Machine-learned estimates follow: all values approximate what the named method would give, and none is a calculation or measurement. Some random noise has been added.

The entry for Pt (001) on BiOCl (001) with manganese at 6.6 atoms per nm² where the two meet (remark: not checked against measurements) records the ML-r2SCAN separation energy per unit area (after relaxation, impurity kept on the side that minimizes the energy) as about 0.90 J m-2.
For the interfacial work of separation (both surfaces relaxed, impurity retained by the one that binds it more strongly) of the interface between Pt (001) and WO3 (010) containing an amount of boron equivalent to 1/4 ML (remark: this method failed a lab check: a work of adhesion's change between two substrates), ML-r2SCAN+rVV10 yields 1.01 J m-2.
The predicted relaxed work of adhesion for Ag (001) bonded to Ti-terminated Ti5Si3 (0001) with 5.2 atoms/nm² of chlorine in between (remark: not checked against measurements), using ML-r2SCAN, is 0.49 J m-2.
Turning to CuAu (101) on MoB (112) with an amount of fluorine equivalent to 0.42 ML where the two meet (remark: this method has passed no lab check, and failed one on pairs that react), the ML-r2SCAN+rVV10 relaxed work of separation (impurity left on the energetically preferred surface) amounts to 0.9 J m-2.
[ML-r2SCAN] The relaxed adhesion energy (work per area to split the interface, minimized over which surface keeps the impurity) for a film of In (101) on YF3 (010) with sulfur at an areal density of 7.2 nm^-2 at the interface (remark: not checked against measurements) is about 0.0 J m-2.
In the ML-r2SCAN+rVV10 description of the interface between Ba (110) and TaN-terminated Ta2N (10-11) containing 7.8e14 atoms/cm² of chlorine (remark: this method has passed no lab check, and failed one on pairs that react), the relaxed separation energy per unit area is about 1.0 J m-2.
Modelling Sb (0001) deposited over titanium at a dose of 1.3e15 cm^-2 on Re-terminated ReB2 (0001) (remark: this method has passed no lab check, and failed one on pairs that react) with ML-r2SCAN+rVV10, one finds that the relaxed interfacial work of separation is 2.5 J m-2.
We report the ML-r2SCAN work of separation (relaxed, with the impurity staying on whichever surface gives the lower energy) for B-terminated Mo2B (001) coated with Pd (001), with boron at 0.56 monolayer coverage at the boundary (remark: not checked against measurements) as 2.36 J m-2.
Result for an overlayer of Zn (0001) on MoSi2 (110) with hydrogen at an areal density of 14.2 nm^-2 at the buried interface (remark: this method has passed no lab check, and failed one on pairs that react), ML-r2SCAN+rVV10 level, work of separation (relaxed separated slabs minus the joined interface, per unit area, with the impurity on its preferred side): 0.83 J m-2.
Property: relaxed work of separation (cost per unit area of detaching the film, with the impurity on the more favourable face); system: the Ni (111)/AlN (10-10) interface with 8.9e14 atoms/cm² of hydrogen (remark: this method failed its lab check); ML-r2SCAN+rVV10 value: 1.78 J m-2.
ML-r2SCAN+rVV10 | an interface holding 12.5 fluorine atoms per square nanometre between Ag (111) and Zr-terminated CaZrO3 (010) (remark: this method failed a lab check: a work of adhesion's change between two substrates) | relaxed interfacial work of separation | about 1.4 J m-2
With the ML-r2SCAN functional, the relaxed work of separation for the Cr (110)/YAlO3 (001) junction incorporating a sheet density of 2.6e14 nitrogen atoms per cm² (remark: not checked against measurements) works out to 2.2 J m-2.
